Machine-learning estimates, not calculations

baddeleyite-type HfO2, Mn-Mg pair (MnHf–MgHf)
functional: ML-predicted DFT-HSE06
complex binding energy (energy cost of separating the pair) for Mg(Hf)′′ + Mn(Hf)^× → (Mg(Hf)-Mn(Hf))′′: 0.3 eV

hexagonal GaN, Li-Zr pair (Li(i)–Zr(Ga))
functional: estimated DFT-HSE06
complex binding energy (energy cost of separating the pair) for neutral defects: -0.37 eV